Learned estimates of DFT results for possibly hypothetical materials

Calculations on Pd9MnNb2 in No. 123 with ML-DFT (r2SCAN) yield a predicted band gap of 0.00 eV.

Calculations on a (11-20) slab of NiCo7 in No. 187 with ML-DFT (r2SCAN) yield a surface energy of 2.53 J/m².

Calculations on Hf4Mn3Rh in Pmmm with ML-DFT (r2SCAN) yield a predicted band gap of 0.00 eV.

With ML-hybrid DFT (HSE06), we obtain for PaScAg2Te4 in No. 10 a predicted band gap of 0.00 eV.

Calculations on a (10-14) slab of Sn9Ni27ZnSc3Ba2 in No. 148 with ML-DFT (r2SCAN) yield a surface energy of 1.29 J/m².

With ML-r²SCAN+rVV10, we obtain for Ba4AsO in No. 8 a predicted band gap of 0.00 eV.

With ML-r²SCAN with HSE06 band edges, we obtain for a lithium-for-calcium substitution (Li_Ca) in CAS2 (CaAl2Si2O8) in No. 2 (remark: further charges may be stable) a transition level above valence band (0/-1) of 1.76 eV.

With ML-DFT (r2SCAN), we obtain for Ag5Mg7Ba in No. 44 a plasma frequency of 4.27 eV.

With ML-r²SCAN with HSE06 band edges, we obtain for a rhodium-for-phosphorus substitution (Rh_P) in BaGe2P2 in No. 105 (in the growth regime where the defect forms most readily) (remark: further charges may be stable) a formation energy with Fermi level in mid gap of 2.31 eV.

Calculations on a rhombohedral KLaS2 (0001)/tetragonal LaOBr (001) heterostructure with ML-r²SCAN+rVV10 with HSE06 band edges yield a valence offset (film less substrate) of 4.16 eV.

Calculations on Ta3Tc on amorphous SiO2 with ML-DFT (r2SCAN) (remark: a learned potential made the glass) yield a unrelaxed work of separation of 2.35 J/m².

With ML-hybrid DFT (HSE06), we obtain for a (0001) slab of Zn2MgN2 in No. 164 (from the bulk band edges) an ionization potential of 3.94 eV.

Calculations on a (10-10) slab of AgLa3SiS7 in No. 173 with ML-DFT (r2SCAN) yield an ionization potential of 5.58 eV.

Calculations on the β-AlIn0.5Ga0.5O3/β-Al1.5Ga0.5O3 heterojunction, pseudomorphic on β-Ga2O3(−201) with an ML model of a dielectric-dependent hybrid+SOC (remark: this method failed a lab check) yield a hole barrier from the first layer into the second of 0.62 eV.

With ML-DFT (r2SCAN), we obtain for crystalline Re on amorphous HfSiO4 (remark: a learned potential made the glass; this method failed a lab check) an effective work function of 4.65 eV.

Calculations on ZnSrTeSeO8 in No. 148 with ML-DFT (r2SCAN) yield a static permittivity of 13.4.

Calculations on the (310) surface of Sc3InO in Pm-3m with ML-DFT (r2SCAN) yield a work function of 3.31 eV.

Calculations on a-Mo81Si19 (2.116 g/cm3) with ML-r²SCAN+rVV10 (remark: a learned potential made the glass) yield a Young's modulus of 195 GPa.

Calculations on the (100) surface of La6As2Se3S in C2/m with ML-RPBE yield an adsorption energy of H by RPBE of 0.16 eV.

Calculations on Ru at infinite dilution in tin (Sn) in No. 141 with ML-DFT (r2SCAN) yield a heat of solution from its element of 0.96 eV.

Calculations on C9H9NO2 in No. 9 with ML-r²SCAN+rVV10 yield a mean electron mass of 5.8 electron masses.

Calculations on non-crystalline 37.9Ta2O5-40SrO-22.1SiO2 (mol%) with ML-r²SCAN+rVV10 (remark: a learned potential made the glass) yield a formation energy of -3.15 eV/atom.

With an ML model of the study of adsorption in HSE06 (starting from r²SCAN's structures), we obtain for a (010) slab of MoNa4O5 in No. 14 an adsorption energy of Cl by HSE06 of -0.28 eV.

With ML-DFT (r2SCAN), we obtain for a (113) slab of Ni13Ge2 in No. 2 a surface energy of 1.86 J/m².